Q: What does ML-r2SCAN with HSE06's shift give for melt-quenched amorphous Hf$_{42}$P$_{9}$Te$_{36}$Se$_{13}$ (at.%) (remark: a learned potential made the glass; this method failed a lab check)?
A: The predicted band gap energy by the Tauc method is 1.9 eV.

Task: estimate the ML-r2SCAN+rVV10 with HSE06 band edges result for an Au(100) contact to 1L-ZrS$_{3}$ (remark: this method failed a lab check).
Answer: electron barrier height 0.2 eV

Q: What does ML-HSE06 give for Hg$_{3}$S$_{3}$TeZn in R3m?
A: The predicted electronic band gap is 0.3 eV.

Q: What does ML-r2SCAN+rVV10 give for O$_{12}$Y$_{4}$Zr$_{3}$ in P2/c?
A: The shear modulus G is 78 GPa.

Q: What does ML-r2SCAN+rVV10 and HSE06 give for La2PdSiO6 in Pnma?
A: The ε$_{inf}$ is 4.0.

Q: What does ML-r2SCAN+rVV10 give for melt-quenched amorphous ZnO–Nb$_{2}$O$_{5}$–WO$_{3}$ (73.6 mol% ZnO, 9.9 mol% Nb$_{2}$O$_{5}$, 16.5 mol% WO$_{3}$) (remark: a learned potential made the glass)?
A: The tensile modulus is 72 GPa.

Q: What does ML-revTPSS give for PdBa2 in P-3m1?
A: The predicted electronic band gap is 0.0 eV.

Q: What does ML-r2SCAN+rVV10 with HSE06 band edges give for nitrogen at the oxygen position in AsO$_{3}$Y in C2/c (remark: further charges may be stable)?
A: The trap level E$_{t}$ − E$_{v}$ (0/−) is 1.8 eV.

Q: What does ML-HSE06 with spin–orbit coupling give for the GaSb/In$_{x}$Al$_{1-x}$As (x = 0.6875) heterojunction (substrate: In$_{0.375}$Al$_{0.625}$Sb(001)) (remark: this method failed a lab check)?
A: The VBO (first layer − the second layer) is 0.5 eV.

Task: estimate the ML-r2SCAN result for SrRuOF4 in I-4 (remark: without LO-TO splitting).
Answer: highest Γ-point phonon frequency 784 cm^-1

Q: What does ML-r2SCAN+U+rVV10 give for Ni$_{2}$O$_{5}$Sn in P$\bar{3}$m1?
A: The ΔH$_{f}$ is -1.1 eV atom⁻¹.

Task: estimate the ML-r2SCAN with HSE06 band edges result for the CuGa$_{2}$/c-BN(110) contact (remark: this method failed a lab check).
Answer: electron barrier height 2.4 eV

Task: estimate the ML-r2SCAN+rVV10 result for a film of K(110) on β-YF3-type YF$_{3}$(010) (remark: this method failed a lab check).
Answer: work of separation (WoS) 0.2 J m-2

Q: What does an ML model of a dielectric-dependent hybrid with spin–orbit coupling give for the KNb$_{x}$Sb$_{1-x}$O$_{3}$ (x = 0.75)/LaAl$_{x}$Sc$_{1-x}$O$_{3}$ (x = 0.25) heterojunction (substrate: Ba$_{0.5}$Sr$_{0.5}$Zr$_{0.25}$Hf$_{0.75}$O$_{3}$(001)) (remark: this method failed a lab check)?
A: The CBO (second layer − the first layer) is 3.1 eV.

Task: estimate the ML-r2SCAN result for a (110)-oriented AsCdClH$_{3}$ surface in I2$_{1}$3.
Answer: E$_{vac}$ − E$_{VBM}$ 6.4 eV

Q: What does ML-r2SCAN give for a (110)-oriented Cu$_{2}$O surface in Cmcm (from the bulk band edges)?
A: The E$_{vac}$ − E$_{VBM}$ is 4.8 eV.